amorphous La$_{0.8}$Zr$_{0.2}$O$_{1.16}$N$_{0.29}$/ML WS$_{2}$ by ML-r2SCAN with hybrid band edges (remark: a learned potential made the glass; this method failed a lab check) => ΔE$_{c}$ (barrier for electrons) 2.70 eV
amorphous Tm0.5Y0.5O1.29N0.14 on monolayer MoS2 by ML-r2SCAN with hybrid band edges (remark: a learned potential made the glass; this method failed a lab check; 4f levels left out) => ΔE$_{c}$ (barrier for electrons) 3.11 eV
amorphous Zr$_{0.8}$Hf$_{0.2}$O$_{1.22}$N$_{0.52}$/InGaAs$_{2}$ by ML-r2SCAN with hybrid band edges (remark: a learned potential made the glass; this method failed a lab check) => ΔE$_{c}$ (barrier for electrons) 1.76 eV
amorphous Ti$_{0.6}$Zn$_{0.4}$O$_{1.6}$/4H-SiC by ML-r2SCAN with hybrid band edges (remark: a learned potential made the glass; this method failed a lab check) => ΔE$_{c}$ (barrier for electrons) -0.18 eV
amorphous Hf$_{0.9}$Lu$_{0.1}$O$_{1.95}$/GaSb by ML-r2SCAN with hybrid band edges (remark: a learned potential made the glass; this method failed a lab check) => ΔE$_{c}$ (barrier for electrons) 2.34 eV
amorphous Si$_{2}$Sc$_{2}$O$_{7}$/GaN by ML-r2SCAN with hybrid band edges (remark: a learned potential made the glass; this method failed a lab check) => ΔE$_{c}$ (barrier for electrons) 3.00 eV
amorphous Si$_{2}$Ta$_{2}$O$_{9}$/4H-SiC by ML-r2SCAN with hybrid band edges (remark: a learned potential made the glass; this method failed a lab check) => ΔE$_{c}$ (barrier for electrons) 0.97 eV
amorphous Sc$_{0.8}$Mg$_{0.2}$O$_{1.4}$/GaN by ML-r2SCAN with hybrid band edges (remark: a learned potential made the glass; this method failed a lab check) => ΔE$_{c}$ (barrier for electrons) 1.70 eV